{"compound": "Mo alloyed with V (T = 600 K)", "method": "ML-DFT-r2SCAN", "free energy of segregation to grain boundaries [eV]": -0.02}
{"compound": "RuZn3/Si(110) contact", "method": "ML-DFT-r2SCAN", "interface energy [J/m²]": 0.55}
{"compound": "NbGa4Mg", "space_group": "P21/m", "method": "ML-DFT-r2SCAN", "plasma frequency [eV]": 3.89}
{"compound": "MgB7P7H44", "space_group": "P2/c", "method": "ML-r2SCAN+rVV10", "estimated band gap [eV]": 6.02}
{"compound": "Zn2In4Se4S3O", "space_group": "P-42m", "method": "ML-DFT-r2SCAN", "electronic permittivity": 6.19}
{"compound": "Hf2CuCa2", "space_group": "C2/m", "system": "(001) surface", "method": "ML-DFT-r2SCAN", "work function [eV]": 2.77}
{"compound": "melt-quenched amorphous In5Ge12As17Te66", "method": "ML-r2SCAN+rVV10", "remark": "a learned potential made the glass", "density [g/cm³]": 5.45}
{"compound": "Os(0001)/YAlO3(001) (orthorhombic perovskite structure)", "method": "ML-r2SCAN+rVV10 with HSE06 band edges", "electron barrier [eV]": 3.67}